Surrogate-model predictions

We ran ML-estimated r²SCAN+rVV10 on Pnma TiB(101) on P63/mmc Mo2GaC(0001) and found that its work of separation is 5.1 J/m2.
When C2/m BaBiO3(10-1) on Fm-3m BaF2(110) is calculated with ML-estimated r²SCAN+rVV10, the work of separation is 0.7 J/m2.